Machine-learning estimates for materials that may not exist (not calculations).

compound; symmetry; functional; Debye temperature TD [K]
Pd3Au2Ag2; C2/m; ML-r²SCAN; 226
ZnGaAl; Pmmn; ML-r²SCAN; 276
GePd2Si; Pmn21, no. 31; ML-r²SCAN; 357
PtSn2GaAl4; I4/mmm; ML-r²SCAN; 295
LaPd2ZnAl; P4/nmm; ML-r²SCAN; 186
AgCo3Sn2Te8; Imm2, no. 44; ML-r²SCAN; 213
CsLaS2; R-3m; ML-r2SCAN+rVV10; 237
CaMo4O6; P4/mmm, no. 123; ML-r²SCAN; 531
Gd3Pt6SnTh15Zn; C2221, no. 20; ML-r²SCAN; 169
Co3Ga3RuSb2; Pmmn, no. 59; ML-r²SCAN; 382
C4Li3Rh; Cmmm, no. 65; ML-r2SCAN+rVV10; 524
PrRu6S8; R-3, no. 148; ML-r²SCAN; 375
Cr2La; I4/mmm, no. 139; ML-r²SCAN; 255
Ge5Hg4Sn6; Pnma, no. 62; ML-r²SCAN; 172
Cd4HfZn5; P4/mmm, no. 123; ML-r²SCAN; 225
Cr4O8Sn; F-43m, no. 216; ML-r²SCAN; 543
Nb12Sn4Mo2W9; P-3m1; ML-r²SCAN; 330
La11ZnIrSe3S6; Cm; ML-r2SCAN+rVV10; 263
CrNiSb; P-62m, no. 189; ML-r²SCAN; 332
CDy3In; Pm-3m, no. 221; ML-r²SCAN; 327
K2LaS5Y3; R-3m, no. 166; ML-r2SCAN+rVV10; 323
BaTaV4; R3m, no. 160; ML-r²SCAN; 208
Mo2Nb5Ta5; C2/m, no. 12; ML-r²SCAN; 259
Hf2Nb2GeSi; P4mm; ML-r²SCAN; 336